Machine-learning estimates, not calculations

compound	method	remark	result
Pd(100) covered by Ti(10-10)	ML-r2SCAN+rVV10	-	interface separation energy 5.49 J m-2
R-3m RbErS2(0001) on I4/m Ga2Te5(100)	ML-r2SCAN+rVV10	-	interface separation energy 0.34 J m-2
ZnO(11−20)–CuAu(101) interface	ML-r2SCAN+rVV10	this method failed a lab check: a work of adhesion's change between two substrates	work of interfacial separation per unit area 1.17 J m-2
NbB(001) covered by α-W(110)	ML-r2SCAN+rVV10	-	interface separation energy 5.25 J m-2
Cmcm CaTi2O4(001) on Pnnm PtGe2(010)	ML-r2SCAN+rVV10	-	interface separation energy 1.93 J m-2
Rb2SnCl6(100) covered by GaF3(01-12)	ML-r2SCAN+rVV10	-	interface separation energy 0.27 J m-2
SrSi6N8(100) covered by Ta4N5(001)	ML-r2SCAN+rVV10	this method failed a lab check: work of separation	interface separation energy 2.37 J m-2
CuSe2(001) covered by AlTi4N3(0001)	ML-r2SCAN+rVV10	-	interface separation energy 4.22 J m-2